Estimates for ideal, clean interfaces

{"formula": "NbGa₃(001)/SrZnF₄(101) interface", "xc": "ML-estimated r2SCAN+rVV10", "remark": "this method failed a lab check: work of separation", "W_sep [J/m2]": 1.11}
{"formula": "HoHg(100)/Mo(100) interface", "xc": "ML-estimated r2SCAN+rVV10", "W_sep [J/m2]": 3.66}
{"formula": "perovskite CaSnO₃(001)/DyCl₃(001) interface", "xc": "ML-estimated r2SCAN+rVV10", "W_sep [J/m2]": 0.66}
{"formula": "SrPd₂(110)/Hf₃AlN(001) interface", "xc": "ML-estimated r2SCAN+rVV10", "W_sep [J/m2]": 3.08}
{"formula": "P21/c NdS2(100) on Amm2 BaTiO3(100)", "xc": "ML-estimated r2SCAN+rVV10", "W_sep [J/m2]": 1.71}
{"formula": "PrOBr(001)/KH(110) interface", "xc": "ML-estimated r2SCAN+rVV10", "W_sep [J/m2]": 0.17}
{"formula": "SrRuO₃(010)/ZnIn₂Se₄(001) interface", "xc": "ML-estimated r2SCAN+rVV10", "remark": "this method failed a lab check: work of separation", "W_sep [J/m2]": 1.61}
{"formula": "P6/mmm MgB2(10-11) on P42/ncm AuI(001)", "xc": "ML-estimated r2SCAN+rVV10", "remark": "this method failed a lab check: work of separation", "W_sep [J/m2]": 0.44}
{"formula": "VIr₃(110)/ZrC(100) interface", "xc": "ML-estimated r2SCAN+rVV10", "W_sep [J/m2]": 3.39}
{"formula": "ScRh₃(110)/Ba₃SnO(110) interface", "xc": "ML-estimated r2SCAN+rVV10", "W_sep [J/m2]": 1.79}
{"formula": "ScGe(010)/Sn(110) interface", "xc": "ML-estimated r2SCAN+rVV10", "W_sep [J/m2]": 1.45}
{"formula": "Cr₂AlC(0001)/FeNi(101) interface", "xc": "ML-estimated r2SCAN+rVV10", "W_sep [J/m2]": 5.33}
{"formula": "YP(100)/Ir₃Si₄(100) interface", "xc": "ML-estimated r2SCAN+rVV10", "W_sep [J/m2]": 1.54}
{"formula": "Sb₂Te₃(0001)/cubic CdS(111)A interface", "xc": "ML-estimated r2SCAN+rVV10", "W_sep [J/m2]": 0.32}
{"formula": "InN(10-10)/Cu₂O(111) interface", "xc": "ML-estimated r2SCAN+rVV10", "W_sep [J/m2]": 1.75}
{"formula": "Rh(001) on Al2O3(01−12) (corundum structure)", "xc": "ML-estimated r2SCAN+rVV10", "remark": "this method failed a lab check: a work of adhesion's change between two substrates", "W_sep [J/m2]": 1.8}
{"formula": "Ta₅N₆(0001)/Ag(111) interface", "xc": "ML-estimated r2SCAN+rVV10", "W_sep [J/m2]": 2.37}
{"formula": "hexagonal Co(0001)/YZn(110) interface", "xc": "ML-estimated r2SCAN+rVV10", "W_sep [J/m2]": 3.34}
{"formula": "LaPt₂(111)/Pd(100) interface", "xc": "ML-estimated r2SCAN+rVV10", "W_sep [J/m2]": 3.95}
{"formula": "Pt(111)/BaZnF₄(110) interface", "xc": "ML-estimated r2SCAN+rVV10", "remark": "this method failed a lab check: work of separation", "W_sep [J/m2]": 0.63}
{"formula": "BaNbO₃(100)/SrPd₂(100) interface", "xc": "ML-estimated r2SCAN+rVV10", "W_sep [J/m2]": 1.84}
{"formula": "W₂B(101)/LaCuO₃(01-12) interface", "xc": "ML-estimated r2SCAN+rVV10", "W_sep [J/m2]": 5.63}
{"formula": "Ag(110)/TaN(10-10) [P-6m2] interface", "xc": "ML-estimated r2SCAN+rVV10", "W_sep [J/m2]": 1.53}
{"formula": "P-3m1 La2O3(0001) on Cmc21 Cs2S3(110)", "xc": "ML-estimated r2SCAN+rVV10", "W_sep [J/m2]": 0.35}
{"formula": "ZrIr₃(100)/SnO₂(100) interface", "xc": "ML-estimated r2SCAN+rVV10", "remark": "this method failed a lab check: work of separation", "W_sep [J/m2]": 3.01}
{"formula": "LaSe(100)/YF₃(010) interface", "xc": "ML-estimated r2SCAN+rVV10", "remark": "this method failed a lab check: work of separation", "W_sep [J/m2]": 0.67}
{"formula": "Mo₂C(010)/Ta₂Se₃(10-1) interface", "xc": "ML-estimated r2SCAN+rVV10", "W_sep [J/m2]": 1.84}
{"formula": "NbRu(111)/tetragonal PbTiO₃(100) interface", "xc": "ML-estimated r2SCAN+rVV10", "remark": "this method failed a lab check: work of separation", "W_sep [J/m2]": 2.88}
{"formula": "film of CuAu(101) on corundum-structured Al₂O₃(0001)", "xc": "ML-estimated r2SCAN+rVV10", "remark": "this method failed a lab check: a work of adhesion's change between two substrates", "W_sep [J/m2]": 1.19}
{"formula": "film of Nb(110) on quartz-structured GeO₂(0001)", "xc": "ML-estimated r2SCAN+rVV10", "remark": "this method failed a lab check: a work of adhesion's change between two substrates", "W_sep [J/m2]": 2.06}
{"formula": "film of Ir(111) on ReO₃(110)", "xc": "ML-estimated r2SCAN+rVV10", "remark": "this method has passed no lab check, and failed one on pairs that react", "W_sep [J/m2]": 0.91}
{"formula": "RuB₂(001)/Li₃P(10-10) interface", "xc": "ML-estimated r2SCAN+rVV10", "remark": "this method failed a lab check: work of separation", "W_sep [J/m2]": 2.08}